These calculated values have been blurred a little, so none is exact.

The table lists the approximate r2SCAN segregation energy from bulk Al0.25Ga0.75N for Bi_N at the Al0.25Ga0.75N/GaN(0001) interface (2.85×10¹⁴ atoms/cm²) as -0.5 eV.
Going by approximate HSE06, the segregation energy from bulk Si0.5Ge0.5 for selenium substituted for germanium or silicon at the interface of Si0.5Ge0.5 grown on Si(111) (1.95×10¹⁴ atoms/cm²) (remark: the alloy is an ordered stand-in) should be 0.02 eV.
The segregation energy from bulk Al0.25Ga0.75As obtained with approximate r2SCAN for beryllium sitting on aluminum or gallium sites where the Al0.25Ga0.75As layer meets the underlying GaAs(001) (1.56×10¹⁴ atoms/cm²) is about -0.1 eV.
Property: segregation energy from bulk Si0.25Ge0.75; system: Te in place of Ge or Si at the interface of Ge on Si0.25Ge0.75(001) (1.59×10¹⁴ per cm²) (remark: the alloy is an ordered stand-in); approximate HSE06 value: about -0.05 eV.
Applied to Cl_i at the In0.25Ga0.75N/GaN(0001) heterointerface (2.85×10¹⁴ atoms/cm²), approximate HSE06 gives the segregation energy from bulk GaN as -1.04 eV.
When substitutional Ga on Ge or Si sites at the Ge/Si(001) interface (1.69×10¹⁴ atoms/cm²) is treated with approximate r2SCAN, the segregation energy from bulk Si is -0.52 eV.
Using approximate HSE06, we find that the segregation energy from bulk InP for sulfur sitting on arsenic or phosphorus sites where the In0.5Ga0.5As layer meets the underlying InP(001) (1.43×10¹⁴ atoms/cm²) is 0.0 eV.
For reference, the approximate r2SCAN segregation energy from bulk GaN for tin sitting on gallium or indium sites where the In0.25Ga0.75N layer meets the underlying GaN(0001) (0.95×10¹⁴ atoms/cm²) is about -0.4 eV.
With exchange and correlation described by approximate r2SCAN, the segregation energy from bulk In0.25Ga0.75As for cadmium sitting on gallium or indium sites where the In0.25Ga0.75As layer meets the underlying GaAs(001) (0.78×10¹⁴ atoms/cm²) is about 0.0 eV.
The approximate HSE06 result for the segregation energy from bulk GaSb of Se_Sb at the InAs/GaSb(001) interface (1.33×10¹⁴ atoms/cm²) is about -0.15 eV.
For F_i at the In0.5Al0.5As/InP(001) heterointerface (0.72×10¹⁴ atoms/cm²), the segregation energy from bulk InP expected from approximate r2SCAN is about -0.39 eV.
